Ba8Sr4Se9S3 (Amm2) / ML-r2SCAN + spin-orbit coupling / spin-orbit-induced spin splitting in the valence band: 0.01 meV
Ca<sub>3</sub>ZnCr<sub>3</sub>O<sub>8</sub> (P3, No. 143) / ML-r2SCAN + spin-orbit coupling / spin-orbit-induced spin splitting in the valence band: 0.04 meV
HoAlS<sub>3</sub> (P1, No. 1) / ML-r2SCAN + spin-orbit coupling / spin-orbit-induced spin splitting in the valence band: 3.73 meV
ordered RbHg<sub>0.5</sub>Zn<sub>0.5</sub>F<sub>3</sub> (P4/mmm, No. 123) / ML-r2SCAN + spin-orbit coupling / spin-orbit-induced spin splitting in the valence band: 0.00 meV
Cr<sub>3</sub>AuO<sub>6</sub> (P-1, No. 2) / ML-r2SCAN + spin-orbit coupling / spin-orbit-induced spin splitting in the valence band: 0.00 meV
Zn4Te3S (P-43m) / ML-r2SCAN + spin-orbit coupling / spin-orbit-induced spin splitting in the valence band: 0.02 meV
TlGaCl3 (P21/c) / ML-r2SCAN + spin-orbit coupling / spin-orbit-induced spin splitting in the valence band: 0.00 meV
BaSc2ZnO5 (I4/mcm) / ML-r2SCAN + spin-orbit coupling / spin-orbit-induced spin splitting in the valence band: 0.00 meV
RaSrAl4O8 (Imm2) / ML-r2SCAN + spin-orbit coupling / spin-orbit-induced spin splitting in the valence band: 0.83 meV
Sr2BiIn3O8 (R3m) / ML-r2SCAN + spin-orbit coupling / spin-orbit-induced spin splitting in the valence band: 1.88 meV
Ra2SeO (Pmmn) / ML-r2SCAN + spin-orbit coupling / spin-orbit-induced spin splitting in the valence band: 0.00 meV
C<sub>14</sub>H<sub>22</sub>Br<sub>4</sub>N<sub>4</sub> (P-1, No. 2) / ML-r2SCAN + spin-orbit coupling / spin-orbit-induced spin splitting in the valence band: 0.00 meV
Rb<sub>2</sub>TeCl<sub>2</sub>F<sub>4</sub> (I4/mmm, No. 139) / ML-r2SCAN + spin-orbit coupling / spin-orbit-induced spin splitting in the valence band: 0.00 meV
CsTaSnS5 (P-1) / ML-r2SCAN + spin-orbit coupling / spin-orbit-induced spin splitting in the valence band: 0.00 meV
Cs4RbTlSb2Cl12 (P-1) / ML-r2SCAN + spin-orbit coupling / spin-orbit-induced spin splitting in the valence band: 0.00 meV
CuPtCl<sub>6</sub> (C2/m, No. 12) / ML-r2SCAN + spin-orbit coupling / spin-orbit-induced spin splitting in the valence band: 0.00 meV
K2PbHgF8 (C2/m) / ML-r2SCAN + spin-orbit coupling / spin-orbit-induced spin splitting in the valence band: 0.00 meV
Ag2GaAlSe4 (I-4) / ML-r2SCAN + spin-orbit coupling / spin-orbit-induced spin splitting in the valence band: 32.91 meV
BaMgSi<sub>2</sub>Ge<sub>9</sub> (P2, No. 3) / ML-r2SCAN + spin-orbit coupling / spin-orbit-induced spin splitting in the valence band: 3.49 meV
lead thiosilicate (Pnma, No. 62) / ML-r2SCAN + spin-orbit coupling / spin-orbit-induced spin splitting in the valence band: 0.00 meV
Al10Ag3AsSe4S16 (P-1) / ML-r2SCAN + spin-orbit coupling / spin-orbit-induced spin splitting in the valence band: 0.00 meV
SnN<sub>3</sub> (P-1, No. 2) / ML-r2SCAN + spin-orbit coupling / spin-orbit-induced spin splitting in the valence band: 0.00 meV
C<sub>4</sub>H<sub>14</sub>O<sub>8</sub>P<sub>2</sub>Zn (C2/c, No. 15) / ML-r2SCAN + spin-orbit coupling / spin-orbit-induced spin splitting in the valence band: 0.00 meV
C4H3Cl2NS (P21/c) / ML-r2SCAN + spin-orbit coupling / spin-orbit-induced spin splitting in the valence band: 0.00 meV
CuCrAs2S6 (C2/c) / ML-r2SCAN + spin-orbit coupling / spin-orbit-induced spin splitting in the valence band: 0.00 meV
C<sub>6</sub>H<sub>10</sub>INO<sub>2</sub> (P-1, No. 2) / ML-r2SCAN + spin-orbit coupling / spin-orbit-induced spin splitting in the valence band: 0.00 meV
K<sub>2</sub>LiAsBr<sub>6</sub> (Fm-3m, No. 225) / ML-r2SCAN + spin-orbit coupling / spin-orbit-induced spin splitting in the valence band: 0.00 meV
ordered LiCl<sub>0.8</sub>Br<sub>0.2</sub> (I4/mmm, No. 139) / ML-r2SCAN + spin-orbit coupling / spin-orbit-induced spin splitting in the valence band: 0.00 meV
ordered K<sub>0.2</sub>Na<sub>0.8</sub>Cl (Immm, No. 71) / ML-r2SCAN + spin-orbit coupling / spin-orbit-induced spin splitting in the valence band: 0.00 meV
C<sub>12</sub>H<sub>16</sub>Cl<sub>2</sub>N<sub>2</sub>Si (P-1, No. 2) / ML-r2SCAN + spin-orbit coupling / spin-orbit-induced spin splitting in the valence band: 0.00 meV
In<sub>3</sub>GeN<sub>3</sub>Se<sub>2</sub> (R-3, No. 148) / ML-r2SCAN + spin-orbit coupling / spin-orbit-induced spin splitting in the valence band: 0.00 meV
AgAsTeO<sub>6</sub> (P312, No. 149) / ML-r2SCAN + spin-orbit coupling / spin-orbit-induced spin splitting in the valence band: 0.51 meV